# Values estimated by a neural network for materials that may not exist (not calculations)

ML-r2SCAN gives Bi1 Cs1 O8 S1 W1 (I4̄, tetragonal) a mean electron effective mass of 1.88 m_e.
ML-r2SCAN+D3 predicts that glassy Ga₄Si₁₉S₇₇ (at.%) (remark: a learned potential made the glass) has a formation energy of -0.38 eV/atom.
ML-r2SCAN+rVV10 gives C₄H₁₂Br₄CuN₂(111) (C2/c, monoclinic) an ionization energy of 6.09 eV.
ML-r2SCAN with HSE06 band edges predicts that NbRh on InAlAs2(001) (remark: this method failed a lab check) has an electron barrier of 0.56 eV.
ML-r2SCAN predicts that a neutral Zn vacancy in ErIr3Zn2 (P21/m) (Zn-rich) has a formation energy of 1.79 eV.
ML-r2SCAN+rVV10 gives Li3 Nb2 Pr1 Te12 U2 (Pm, monoclinic) a formation energy of -0.94 eV/atom.
ML-r2SCAN+rVV10 gives the interface between NiAl(110) and B₂O₃(011̄1) (remark: this method failed a lab check) a work of separation of 0.27 J/m².
ML-r2SCAN+rVV10 with HSE06 band edges predicts that ZrW₂(111) [Fd3̄m]/Be₂C(111) [Fm3̄m] (remark: this method failed a lab check) has an electron barrier of 1.01 eV.